Estimates, from a fitted model

For each compound: ML-estimated specific resistance [μΩ cm]; ML-estimated ΔH_f [eV/atom]; ML-estimated thermal conductivity [W/m·K]
Hf4Zr2TaC6Se = 56 -1.1 18.0
Y11Ga9Pd4 (Cmmm, #65) = 82 -0.8 10.1
BaNi4P2 = 68 -0.72 12.7
Y3B7W0.6Mo0.4 = 91 -0.64 7.7
Ga2PbTe = 73 -0.20 3.11
B0.15Ge0.85Rh1.08 (P213, #198) = 79 -0.50 9.2
DyCrGa4 = 50.1 -0.40 17.2
V3B6Pt = 45.6 -0.66 29.3
Mn3N = 161 -0.31 12.3
antiperovskite Ba3PbN = 441 -0.75 0.79
NbVTaTiC4 = 83 -0.74 21.1